Estimates, from a fitted model

For each compound: ML-estimated bulk modulus K [gigapascals]; ML-estimated volume per atom [Å^3]; ML-estimated thermal conductivity [W/mK]; ML-estimated formation enthalpy [eV/atom]
F (fluorine) = 4.01 15.15 2.33 -0.22
Pr2Ir2S7 = 104 19.46 3.29 -1.35
Na22.56K1.44Si136 = 83 19.78 15.2 -0.04
Cu9Mo3S = 165 12.91 6.8 0.01
Cs1.2Rb0.8TeBr6 = 13.5 36.1 0.390 -1.17
Sr6Mn5ClO13 = 115 13.58 2.62 -2.65
Y2In8Ir = 72 23.2 36.2 -0.47
Mg0.99Mn0.01O2H2 = 40.8 8.19 15.7 -1.92
Fe0.99Rh0.01Si = 180 11.18 9.9 -0.40
Ga6As (R-3m, rhombohedral) = 55 20.9 18.5 -0.09
Rh3C = 266 11.96 22.1 -0.01
SrEu2NiO5 = 132 13.23 3.87 -2.88
EuZr6 (Pm-3m, cubic) = 71 24.9 11.8 -0.06
Tl2SbSe3 (P-3m1, trigonal) = 22.0 29.4 0.492 -0.31
BaRuSi = 30.0 26.7 8.8 -0.62
CuBiSe2 = 49.9 24.3 0.76 -0.31